* amorphous SiO2/HfO2 with an oxide layer of 75% B and 25% Pr: ML-DFT-r2SCAN (remark: a learned potential made the glass; this method failed a lab check; the HfO2 is largely crystalline) shift in threshold voltage -0.330 V
* bcc elemental gallium (No. 229), dilute Sn solute: ML-DFT-r2SCAN heat of solution with respect to the pure elemental solute 0.73 eV
* In3Al/a-ZrO2: ML-DFT-r2SCAN (remark: a learned potential made the glass) unrelaxed interfacial separation energy per unit area 0.99 J m-2
* trigonal Ni2Ge2As2N9O3 (No. 163): ML-r2SCAN+U predicted electronic band gap 0.71 eV